Estimates for ideal, clean interfaces

ML-predicted r²SCAN+rVV10 predicts that TiAl(001)/CoSi(110) has a work of separation of 4.19 J/m². ML-predicted r²SCAN+rVV10 gives K2PtS2(001)/AlN(10-10) a work of separation of 0.48 J/m². ML-predicted r²SCAN+rVV10 gives ZrSi(001)/c-BN(110) (remark: this method failed a lab check: work of separation) a work of separation of 1.75 J/m². ML-predicted r²SCAN+rVV10 predicts that I-42d MgGeP2(110) on Fm-3m K2O(110) has a work of separation of 0.94 J/m². ML-predicted r²SCAN+rVV10 gives P21/m TiS3(101) on P21/m HfS3(001) a work of separation of 0.26 J/m². ML-predicted r²SCAN+rVV10 predicts that Fm-3m TbTe(100) on Pnnm OsSb2(010) (remark: this method failed a lab check: work of separation) has a work of separation of 1.19 J/m². ML-predicted r²SCAN+rVV10 predicts that IrO2(110)/Zr(10-11) has a work of separation of 6.9 J/m². ML-predicted r²SCAN+rVV10 predicts that hexagonal NbN(10-12)/TaB2(10-11) has a work of separation of 3.61 J/m². ML-predicted r²SCAN+rVV10 gives ThN(100)/Ta2C(0001) a work of separation of 2.5 J/m². ML-predicted r²SCAN+rVV10 gives SrSe(100)/CuPN2(101) a work of separation of 1.63 J/m². ML-predicted r²SCAN+rVV10 gives Pna21 BeSiN2(010) on Fm-3m Li2S(111) a work of separation of 1.07 J/m². ML-predicted r²SCAN+rVV10 predicts that CuAl2(211)/VIr3(100) has a work of separation of 5.17 J/m². ML-predicted r²SCAN+rVV10 predicts that the interface between La(111) and SiO2(110) (rutile type) (remark: this method failed a lab check: a work of adhesion's change between two substrates) has a work of separation of 1.65 J/m². ML-predicted r²SCAN+rVV10 gives Mo3Si(110)/YZn(100) a work of separation of 4 J/m². ML-predicted r²SCAN+rVV10 gives the interface between Na(110) and lithiophosphate-type Li3PO4(110) (remark: this method failed a lab check: a work of adhesion's change between two substrates) a work of separation of 0.37 J/m². ML-predicted r²SCAN+rVV10 gives RuAl(110) on LiGaO2(010) (β-NaFeO2 structure) (remark: this method failed a lab check: a work of adhesion's change between two substrates) a work of separation of 1.93 J/m². ML-predicted r²SCAN+rVV10 predicts that SrHg(110)/CoGe2(111) has a work of separation of 1.83 J/m². ML-predicted r²SCAN+rVV10 predicts that P6/mmm BaAg5(10-10) on Fm-3m ScN(100) (remark: this method failed a lab check: work of separation) has a work of separation of 0.94 J/m². ML-predicted r²SCAN+rVV10 gives ScPd3(110)/Zn(0001) a work of separation of 3.02 J/m². ML-predicted r²SCAN+rVV10 predicts that Pnma SrNbO3(100) on I-42d CuAlSe2(110) (remark: this method failed a lab check: work of separation) has a work of separation of 1.35 J/m². ML-predicted r²SCAN+rVV10 gives Ni3Si(100)/Ti2C(100) a work of separation of 4.35 J/m². ML-predicted r²SCAN+rVV10 gives AuSn4(001)/Ni3C(01-12) a work of separation of 3.15 J/m². ML-predicted r²SCAN+rVV10 gives Im-3m Fe(110) on I4/mmm Th2N2Te(103) (remark: this method failed a lab check: work of separation) a work of separation of 2.23 J/m². ML-predicted r²SCAN+rVV10 gives DyH2(111)/hexagonal GaN(10-10) (remark: this method failed a lab check: work of separation) a work of separation of 2 J/m².